# Properties predicted by machine learning for real and hypothetical materials (not first-principles results)

Within ML-DFT (r2SCAN), Ba6Sr4Ni3H20Pd2 (141) in Cc is found to have an E_vac − E_VBM of 2.85 eV. Within ML-r²SCAN with hybrid band edges, the amorphous Nb0.6Ge0.4O2.3/GaN interface (remark: a learned potential made the glass; this method failed a lab check) is found to have an electron injection barrier of 1.10 eV. Within ML-r²SCAN+rVV10, ZnFe2Te2Se2 in P1 is found to have a G-modulus of 16.9 GPa. non-crystalline Ge0.46Sb0.28S0.26 was studied in ML-r²SCAN+rVV10 (remark: a learned potential made the glass), where its mass density equals 4.85 g/cm^3. Ni3Sn4 on diamond(001) was studied in ML-DFT (r2SCAN), where its interface energy per unit area equals 4.23 J m⁻². Within ML-DFT (r2SCAN), lanthanum aluminate in Imma is found to have an electronic contribution to the dielectric constant of 4.39. monolayer WSi2N4 on TiC(100) was studied in ML-r²SCAN+rVV10 with HSE06 band edges (remark: this method failed a lab check), where its barrier height Φ_Bn equals 1.39 eV. Zn_In in Cu2InAlS4 (copper indium aluminum sulfide) in I-42m was studied in ML-r²SCAN with HSE06 band edges (remark: further charges may be stable), where its acceptor ionization energy (−/0) equals 0.16 eV. non-crystalline Zr0.64Bi0.28B0.08O1.82 was studied in ML-r²SCAN+rVV10 (remark: a learned potential made the glass), where its E-modulus equals 96 GPa. intermetallic VNiRhPt in I-4m2 was studied in ML-DFT (r2SCAN), where its G-modulus equals 117 GPa. cadmium stannate in I-42m was studied in ML-DFT (r2SCAN), where its isotropic average of the lattice thermal conductivity tensor at 300 K without isotopic disorder (phonon Boltzmann equation, r2SCAN meta-GGA) equals 5.9 W/m-K. YF3(010) on top of cubic CdSe(111)A was studied in ML-r²SCAN+rVV10 with HSE06 band edges, where its valence band step from the substrate to the film equals -5.23 eV. A (101) slab of SrY2CoC5 (strontium yttrium cobalt carbide) in P2/m was studied in ML-RPBE, where its RPBE adsorption energy of N equals -0.41 eV. SrBi2Se4 (strontium bismuth selenide) in R-3m was studied in ML-vdW-DF3-opt2, where its enthalpy of formation equals -0.86 eV atom⁻¹. non-crystalline Zr0.65Y0.35O1.825 was studied in ML-r²SCAN+rVV10 (remark: a learned potential made the glass), where its mass density equals 5.41 g/cm^3. Within ML-r²SCAN+rVV10 with HSE06 band edges, the HfS2 monolayer/Cu(110) interface (remark: this method failed a lab check) is found to have a barrier height Φ_Bn of 0.27 eV. Within ML-hybrid DFT (HSE06), CsInSCl6 in P312 is found to have a predicted E_g of 4.01 eV. intermetallic Sc5AlSn2 in Fmm2 was studied in ML-DFT (r2SCAN), where its ω_p equals 2.08 eV. Within ML-DFT (r2SCAN), intermetallic Lu2FeAl3 (01-15) in R-3m is found to have a surface energy per unit area of 1.57 J m⁻². Neutral V_Pd in intermetallic PdNb3 in Pm-3m (Pd-rich chemical potentials) was studied in ML-DFT (r2SCAN), where its defect formation energy equals 3.04 eV. a HfW2/β-Ga2O3(100) stack was studied in ML-r²SCAN with HSE06 band edges (remark: this method failed a lab check), where its barrier height Φ_Bn equals 0.23 eV. Within ML-hybrid DFT (HSE06), non-crystalline SiMgYOxNy (Si:Mg:Y = 85:12:3, O:N = 93:7) (remark: a learned potential made the glass) is found to have a predicted E_gap (incl. tail states) of 5.14 eV. Ba2Cu3O5 (barium copper oxide) in Cmmm (T = 300 K) was studied in ML-DFT (r2SCAN), where its isotopically pure lattice thermal conductivity equals 5.2 W/m-K. BeZn4Cd3S8 (beryllium zinc cadmium sulfide) in P-6m2 was studied in ML-DFT (r2SCAN), where its G-modulus equals 27.9 GPa. Mg_i in LiMgAlP2 (lithium magnesium aluminum phosphide) in P-4m2 (growth conditions giving the lowest defect formation energy) was studied in ML-r²SCAN with HSE06 band edges (remark: further charges may be stable), where its defect formation energy E^f for a mid-gap Fermi level equals 0.99 eV. Within ML-DFT (r2SCAN), amorphous Si52Ir48 oxide (remark: a learned potential made the glass) is found to have an E_form of -2.37 eV atom⁻¹. Within an ML model of a dielectric-dependent hybrid + SOC, the junction between β-Al1.25In0.5Ga0.25O3 and β-(AlxGa1−x)2O3 (x = 0.375) grown on β-Ga2O3(001) (remark: this method failed a lab check) is found to have a valence band step from the second layer to the first layer of -0.05 eV. the junction between β-Al0.5In0.25Ga1.25O3 and β-AlxIn1−xGaO3 (x = 0.75) grown on β-AlGaO3(−201) was studied in an ML model of a dielectric-dependent hybrid + SOC (remark: this method failed a lab check), where its conduction band step from the first layer to the second layer equals 0.26 eV. a Ni2P/Cd2SeTe(110) stack was studied in ML-r²SCAN with HSE06 band edges (remark: this method failed a lab check), where its barrier height Φ_Bn equals -0.03 eV. non-crystalline As0.22Sb0.04Se0.62S0.12 was studied in ML-r²SCAN+D3 (remark: a learned potential made the glass), where its E_form equals 0.01 eV atom⁻¹. Within ML-HSE06 + SOC, the junction between Si1−xGex (x = 0.78125) and In0.5Al0.3125Ga0.1875P grown on In0.25Al0.75P(001) (remark: this method failed a lab check) is found to have a valence band step from the second layer to the first layer of 1.02 eV. Within ML-r²SCAN+rVV10 with HSE06 band edges, monolayer ZrSe2 on Td-MoTe2 (remark: this method failed a lab check) is found to have a barrier height Φ_Bn of 0.24 eV.